Output of a DFT surrogate for known or invented materials:

With ML-r2SCAN+rVV10 with HSE06 band edges, we obtain for monolayer α-In2Se3 (octahedral In down) on Ga(010) (remark: this method failed a lab check) an n-type Schottky barrier height of -0.3 eV.
Calculations on ML Bi₂Se₃ contacted by HfSiS with ML-r2SCAN+rVV10 with HSE06 band edges (remark: this method failed a lab check) yield an n-type Schottky barrier height of -0.6 eV.
Calculations on ML PtTe₂ contacted by TiS₂ with ML-r2SCAN+rVV10 with HSE06 band edges (remark: this method failed a lab check) yield an n-type Schottky barrier height of 1.0 eV.
With ML-r2SCAN+rVV10 with HSE06 band edges, we obtain for ML PdS₂ contacted by HfTe₂ (remark: this method failed a lab check) an n-type Schottky barrier height of 0.9 eV.
With ML-r2SCAN+rVV10 with HSE06 band edges, we obtain for ML PbI₂ contacted by HfN(100) (remark: this method failed a lab check) an n-type Schottky barrier height of 0.5 eV.
Calculations on ML WSSe (Se side down) contacted by Au(110) with ML-r2SCAN+rVV10 with HSE06 band edges (remark: this method failed a lab check) yield an n-type Schottky barrier height of 0.9 eV.
Calculations on ML WSSe (Se side down) contacted by TiC(100) with ML-r2SCAN+rVV10 with HSE06 band edges (remark: this method failed a lab check) yield an n-type Schottky barrier height of 1.2 eV.
With ML-r2SCAN+rVV10 with HSE06 band edges, we obtain for ML WSSe (S side down) contacted by In(101) (remark: this method failed a lab check) an n-type Schottky barrier height of 0.2 eV.
With ML-r2SCAN+rVV10 with HSE06 band edges, we obtain for ML α-In₂Se₃ (tetrahedral In down) contacted by As(0001) (remark: this method failed a lab check) an n-type Schottky barrier height of 0.6 eV.
Calculations on ML MoSi₂N₄ contacted by Rh(111) with ML-r2SCAN+rVV10 with HSE06 band edges (remark: this method failed a lab check) yield an n-type Schottky barrier height of 0.7 eV.
Calculations on monolayer PtTe2 on Nb2CS2 with ML-r2SCAN+rVV10 with HSE06 band edges (remark: this method failed a lab check) yield an n-type Schottky barrier height of 1.0 eV.
Calculations on monolayer TiS3 on Cu(111) with ML-r2SCAN+rVV10 with HSE06 band edges (remark: this method failed a lab check) yield an n-type Schottky barrier height of 0.2 eV.
With ML-r2SCAN+rVV10 with HSE06 band edges, we obtain for ML MoSi₂N₄ contacted by Ti₂CCl₂ (remark: this method failed a lab check) an n-type Schottky barrier height of 1.4 eV.
Calculations on ML SnO contacted by Re(0001) with ML-r2SCAN+rVV10 with HSE06 band edges (remark: this method failed a lab check) yield an n-type Schottky barrier height of 1.6 eV.
With ML-r2SCAN+rVV10 with HSE06 band edges, we obtain for ML α-In₂Se₃ (octahedral In down) contacted by Ti₂CCl₂ (remark: this method failed a lab check) an n-type Schottky barrier height of -0.1 eV.
Calculations on ML SnO contacted by TaN(110) with ML-r2SCAN+rVV10 with HSE06 band edges (remark: this method failed a lab check) yield an n-type Schottky barrier height of 1.8 eV.
Calculations on monolayer WSSe (S side down) on Mg(10-10) with ML-r2SCAN+rVV10 with HSE06 band edges (remark: this method failed a lab check) yield an n-type Schottky barrier height of 0.3 eV.
With ML-r2SCAN+rVV10 with HSE06 band edges, we obtain for ML MoSe₂ contacted by Ca₂N (remark: this method failed a lab check) an n-type Schottky barrier height of 0.5 eV.
With ML-r2SCAN+rVV10 with HSE06 band edges, we obtain for ML HfSe₂ contacted by Ta₂Se (remark: this method failed a lab check) an n-type Schottky barrier height of 0.2 eV.
With ML-r2SCAN+rVV10 with HSE06 band edges, we obtain for ML GeSe contacted by Pt(110) (remark: this method failed a lab check) an n-type Schottky barrier height of 0.9 eV.
With ML-r2SCAN+rVV10 with HSE06 band edges, we obtain for ML WS₂ contacted by CoSi₂(110) (remark: this method failed a lab check) an n-type Schottky barrier height of 0.8 eV.
With ML-r2SCAN+rVV10 with HSE06 band edges, we obtain for monolayer α-In2Se3 (octahedral In down) on CoSi2(111) (remark: this method failed a lab check) an n-type Schottky barrier height of -0.4 eV.
With ML-r2SCAN+rVV10 with HSE06 band edges, we obtain for ML Sb₂Te₃ contacted by Pb(100) (remark: this method failed a lab check) an n-type Schottky barrier height of -0.2 eV.
With ML-r2SCAN+rVV10 with HSE06 band edges, we obtain for ML Bi₂Te₃ contacted by Sn(100) (remark: this method failed a lab check) an n-type Schottky barrier height of -0.6 eV.
Calculations on ML Sb₂Te₃ contacted by ZrSiSe with ML-r2SCAN+rVV10 with HSE06 band edges (remark: this method failed a lab check) yield an n-type Schottky barrier height of 0.3 eV.
Calculations on ML WSSe (S side down) contacted by HfSiS with ML-r2SCAN+rVV10 with HSE06 band edges (remark: this method failed a lab check) yield an n-type Schottky barrier height of 0.8 eV.
Calculations on ML PdSe₂ contacted by In(001) with ML-r2SCAN+rVV10 with HSE06 band edges (remark: this method failed a lab check) yield an n-type Schottky barrier height of 0.7 eV.
Calculations on ML GaSe contacted by Bi(01-12) with ML-r2SCAN+rVV10 with HSE06 band edges (remark: this method failed a lab check) yield an n-type Schottky barrier height of 0.8 eV.
Calculations on ML MoTe₂ contacted by Zn(10-10) with ML-r2SCAN+rVV10 with HSE06 band edges (remark: this method failed a lab check) yield an n-type Schottky barrier height of 0.6 eV.
Calculations on ML MoSi₂N₄ contacted by RuO₂(110) with ML-r2SCAN+rVV10 with HSE06 band edges (remark: this method failed a lab check) yield an n-type Schottky barrier height of 1.5 eV.
Calculations on ML PtTe₂ contacted by PdBi₂ with ML-r2SCAN+rVV10 with HSE06 band edges (remark: this method failed a lab check) yield an n-type Schottky barrier height of 0.5 eV.